Estimates, from a fitted model

Columns: ML-estimated enthalpy of formation from the elements [eV/atom]; ML-estimated volume modulus [GPa]; ML-estimated atomic volume [Å³/atom]; ML-estimated Debye characteristic temperature [K]; ML-estimated highest optical phonon frequency [cm⁻¹]
CoGe$_{3}$ -0.11, 120, 15.67, 390, 292
monoclinic KFe(TeO$_{4}$)$_{2}$ (space group C2/m) -1.4, 64, 14.41, 340, 858
CaCrH4O6 -1.7, 39, 10.68, 370, 2495
NbSi1.6Pt0.4 (space group P63/mmc) -0.65, 200, 15.04, 440, 451
Li3YBr6 -2.0, 20, 25.9, 190, 265
GdO2 -3.3, 160, 13.23, 400, 745
Ni$_{0.4}$Zn$_{0.6}$O -1.6, 180, 9.74, 510, 525
Nb$_{1.95}$Ni$_{11.05}$ -0.20, 210, 11.78, 430, 301
CeY2H9 -0.62, 73, 9.91, 470, 1679
Ho3Al2Ga3O12 -3.2, 180, 11.17, 560, 812
YBe$_{13}$ -0.18, 110, 9.54, 1000, 856
Br$_{4}$Pb -0.56, 11, 36.1, 100, 225
ErFeS$_{3}$ -1.4, 76, 19.21, 300, 364
Ba$_{0.2}$Sr$_{0.8}$H$_{2}$ -0.61, 37, 15.57, 330, 1137
AlCs$_{3}$H$_{6}$ -0.33, 14, 21.7, 190, 1409
PbBrI -0.77, 19, 34.4, 100, 141
GdTa$_{2}$ -0.01, 100, 22.1, 190, 181
Y$_{2}$Pd$_{7}$ -0.79, 150, 16.75, 310, 199
manganese diphosphide -0.46, 140, 13.29, 710, 496
Nd$_{2}$MgCN$_{4}$ -1.2, 110, 14.22, 340, 1776
Na8GdHg2P5 -0.60, 37, 23.3, 260, 298
CoBr -0.48, 23, 21.9, 170, 248
Yb$_{6}$MnAl$_{3}$Ni$_{27}$ -0.34, 150, 13.26, 350, 329
In$_{3}$Si 0.01, 50, 23.9, 160, 205